Surrogate-model predictions for materials that may not exist (not simulated directly)

We ran ML-DFT-r2SCAN on PrCoGe3 (space group I4mm) and found that its bulk modulus is 106 GPa.

We ran ML-DFT-r2SCAN on HfCu6Ga2Al2Si2 (space group Immm) and found that its bulk modulus is 139 GPa.

When cubic Ba4NbVW2O12 (space group No. 225) is calculated with ML-DFT-r2SCAN, the bulk modulus is 180 GPa.

When rhombohedral Rh13Pt3 (space group No. 160) is calculated with ML-DFT-r2SCAN, the bulk modulus is 286 GPa.

We ran ML-DFT-r2SCAN on rhombohedral Zn3Ni2Pd12Au (space group No. 166) and found that its bulk modulus is 169 GPa.

When orthorhombic Fe4AlC2 (space group No. 63) is calculated with ML-DFT-r2SCAN, the bulk modulus is 186 GPa.

When orthorhombic La6RuCo (space group No. 38) is calculated with ML-DFT-r2SCAN, the bulk modulus is 31.2 GPa.

When BaAg2In2 (space group P6/mmm) is calculated with ML-DFT-r2SCAN, the bulk modulus is 46.2 GPa.

We ran ML-DFT-r2SCAN on CuZrSr6 (space group P4/mmm) and found that its bulk modulus is 17.4 GPa.

When cubic PtGa2 (space group No. 225) is calculated with ML-r2SCAN+rVV10, the bulk modulus is 135 GPa.

We ran ML-DFT-PBEsol on orthorhombic NiSc10CoZn10Pb10 (space group No. 21) and found that its bulk modulus is 76 GPa.

We ran ML-r2SCAN+rVV10 on tetragonal V4Ru2Pt3 (space group No. 139) and found that its bulk modulus is 248 GPa.